Read every value below as a machine-learned estimate of what the stated method would give, not as a calculation or measurement. Some random noise has been added.

The estimated r2SCAN data give the interface segregation energy (referenced to the dopant inside the semiconductor, negative if the best interface site attracts it) for substitutional In sitting between the Hf2Cu film and the Si(110) surface (remark: an idealized interface) as -1.2 eV.
The estimated r2SCAN data give the interfacial dopant segregation energy for interstitial Cr at the interface that Si(001) forms with amorphous AlO1.29N0.14 (remark: an idealized interface; a learned potential made the glass) as 0.2 eV.
The estimated r2SCAN number for the segregation energy (dopant energy at the best interface site minus that inside the semiconductor) of the Ni_i defect at the interface that Si(111) forms with CrGe (FeSi type) (remark: an idealized interface) is -1.4 eV.
Note that the estimated r2SCAN segregation energy for one Sn atom in place of a host Si atom at an interface site in the ReSi/Si(111) stack (remark: an idealized interface) is 0.2 eV.
According to estimated r2SCAN, the energy of segregation (dopant at the optimal interface site minus dopant in the semiconductor) for an interface between Zr5Ge3 and Si(110) containing interstitial W (remark: an idealized interface) equals -2.07 eV.
Here the bulk-to-interface transfer energy (dopant energy at the best interface site minus that in the semiconductor) for a single Nb interstitial where Pt3In meets Si(110) (remark: an idealized interface) is given by estimated r2SCAN as -2.51 eV.
With exchange and correlation described by estimated r2SCAN, the minimum segregation energy (interface minus semiconductor interior, at the most favourable site) for the Bi-on-Ge substitution at the interface of Ge(001) with an overlayer of Sb (remark: an idealized interface) is -1.5 eV.
Question: For a single Au interstitial at the interface between Rh2Ge (Co2Si type) and SiGe(001) (remark: an idealized interface), what is the energy of segregation (dopant at the optimal interface site minus dopant in the semiconductor) in estimated r2SCAN? Answer: -1.8 eV.
With estimated r2SCAN, the segregation energy per dopant atom for interstitial O sitting between the HfMo2 film and the Si(001) surface (remark: an idealized interface) is about -0.8 eV.
